Estimates for ideal, clean interfaces

Q: What does estimated r2SCAN+rVV10 give for Cmcm CaAg(010) on P4/mbm Nb3Si2(111)?
A: The work of separation is 2 J/m².

Task: estimate the estimated r2SCAN+rVV10 result for the TiIr₃(100)/Sn(101) interface.
Answer: work of separation 3.5 J/m²

Task: estimate the estimated r2SCAN+rVV10 result for the YSe(100)/Ba₂MgWO₆(100) interface (remark: this method failed a lab check: work of separation).
Answer: work of separation 2.3 J/m²

Q: What does estimated r2SCAN+rVV10 give for the Ni₂Si(100)/Mg₂V₂O₇(001) interface (remark: this method failed a lab check: work of separation)?
A: The work of separation is 1.5 J/m².

Q: What does estimated r2SCAN+rVV10 give for the RuB₂(100)/Li₂S(111) interface (remark: this method failed a lab check: work of separation)?
A: The work of separation is 0.8 J/m².

Task: estimate the estimated r2SCAN+rVV10 result for Cm ScAl3N4(010) [wurtzite (11-20)] on P42/mnm MnF2(101).
Answer: work of separation 2.1 J/m²

Task: estimate the estimated r2SCAN+rVV10 result for P4/mmm CoPt(001) on P63/mmc AgCoO2(10-10) (remark: this method failed a lab check: work of separation).
Answer: work of separation 2.5 J/m²

Task: estimate the estimated r2SCAN+rVV10 result for Fm-3m Ir(111) on P4/mbm Nb3Si2(110).
Answer: work of separation 5.7 J/m²

Q: What does estimated r2SCAN+rVV10 give for Pm-3m TmTl(110) on P63/mmc WB2(0001)?
A: The work of separation is 3.4 J/m².

Q: What does estimated r2SCAN+rVV10 give for Pm-3m CoGa(111) on P61 In2Se3(10-10) (remark: this method failed a lab check: work of separation)?
A: The work of separation is 2 J/m².

Task: estimate the estimated r2SCAN+rVV10 result for Pt₃Sn(111) bonded to Ta-terminated Ta₂AlC(0001) (211 MAX structure) (remark: this method has passed no lab check, and failed one on pairs that react).
Answer: work of separation 4.8 J/m²

Q: What does estimated r2SCAN+rVV10 give for the Fe₃C(010)/AuZn(110) interface?
A: The work of separation is 3 J/m².

Q: What does estimated r2SCAN+rVV10 give for the PdTe(101̄0)/Nb₃Al₂C(110) interface?
A: The work of separation is 2.6 J/m².

Q: What does estimated r2SCAN+rVV10 give for the Si₂CN₄(100)/Ca₃SnO(110) interface?
A: The work of separation is 1.5 J/m².

Q: What does estimated r2SCAN+rVV10 give for RuAl(110) on YVO4(100) (zircon structure) (remark: this method failed a lab check: a work of adhesion's change between two substrates)?
A: The work of separation is 1 J/m².

Q: What does estimated r2SCAN+rVV10 give for Pnma Sr2Ge(100) on C2/c Ta2O5(111)?
A: The work of separation is 1.4 J/m².